Task: estimate the ML-r²SCAN+rVV10 result for a (21̄1̄3) slab of Li₂Cd₂O₃ (R3, #146).
Answer: surface formation energy 1.03 J m-2

Task: estimate the ML-HSE result for germanium on the nitrogen site in magnesium germanium nitride (Pna2₁, #33) (remark: further charges may be stable).
Answer: (+/0) CTL above the VBM 1.54 eV

Q: What does ML-r²SCAN give for a-Fe₇₀B₁₇Hf₁₃ (remark: a learned potential made the glass; the modulus is about 15% above a fully relaxed glass's)?
A: The elastic modulus is 152 GPa.

Q: What does ML-r²SCAN+rVV10 give for SrCa₂MgSiSnP₆ (P1, #1)?
A: The shear modulus G is 32.8 GPa.

Q: What does ML-r²SCAN give for Y2ScZrO5N (Pmmm)?
A: The formation energy per atom is -3.40 eV atom⁻¹.

Q: What does ML-r²SCAN give for Cu3Pt on amorphous Al2O3 (remark: a learned potential made the glass; this method failed a lab check)?
A: The effective work function is 4.54 eV.

Task: estimate the ML-r²SCAN+U+rVV10 result for InCrSnCl₆ (P312, #149).
Answer: electron effective mass m* 4.2 mₑ

Task: estimate the ML model of a learned potential result for melt-quenched amorphous Al₂O₃-SiO₂-La₂O₃ (molar ratio 54.5:37.4:8.1).
Answer: density (d) 3.19 g/cm3

Task: estimate the ML-HSE result for inverse weberite ZnFeF₅·2H₂O.
Answer: ε_inf 2.29

Task: estimate the ML-r²SCAN result for a (101) slab of YIrZn₁₁ (C2/m, #12).
Answer: work function Φ 4.17 eV

Q: What does ML-r²SCAN+rVV10 give for a film of RuAl (110) on delafossite-structured PdCoO₂ (011̄2) (remark: this method failed a lab check)?
A: The interfacial work of separation is 2.73 J m-2.

Task: estimate the ML-r²SCAN+U result for a (110) slab of Ni(AlF₄)F (C2/c, #15).
Answer: valence band maximum below the vacuum level 9.06 eV

Q: What does ML-r²SCAN give for BaCd₂Sn₂GeN₆ (P2₁3, #198) (remark: without LO-TO splitting)?
A: The maximum zone-center phonon frequency (no LO-TO splitting) is 766 cm^-1.

Task: estimate the ML-r²SCAN+rVV10 result for Na2Zn2Ge2O7 (P21).
Answer: bulk modulus 70 GPa

Task: estimate the ML-r²SCAN result for amorphous Bi55Nb25Ti16Al4 oxide (remark: a learned potential made the glass).
Answer: static dielectric constant 28.1

Q: What does ML-r²SCAN give for ZrTaOs (P4/nmm, #129)?
A: The plasma energy is 4.66 eV.

Q: What does ML-r²SCAN with HSE06 band edges give for O vacancy in Ac2O3 (Ia-3) (remark: further charges may be stable)?
A: The (+/0) CTL above the VBM is 3.88 eV.

Task: estimate the ML-r²SCAN+rVV10 result for melt-quenched amorphous Zn₄₄As₃₀Ge₂₆ (remark: a learned potential made the glass).
Answer: energy of formation 0.03 eV atom⁻¹

Task: estimate the ML-HSE result for Cs₄InBi₂Sb₃O₁₁ (P1, #1).
Answer: ε_inf 3.46

Q: What does ML-r²SCAN+rVV10 give for Ba₂SrAs₂ (C2, #5)?
A: The hole effective mass is 0.73 mₑ.

Q: What does ML-r²SCAN give for YInRu₂ (P3̄m1, #164)?
A: The bulk modulus is 129 GPa.

Task: estimate the ML-r²SCAN+rVV10 result for the (0001) surface of Ge(CO3)2 (P-3).
Answer: valence band maximum below the vacuum level 8.41 eV

Task: estimate the ML-r²SCAN with HSE06 band edges result for a Rh₂Ge contact on Ge (001) (remark: this method failed a lab check).
Answer: φBn 0.65 eV

Task: estimate the ML-HSE result for hafnium-site tantalum in hafnium oxide (R3̄m, #166) (remark: further charges may be stable).
Answer: (+/0) CTL above the VBM 4.58 eV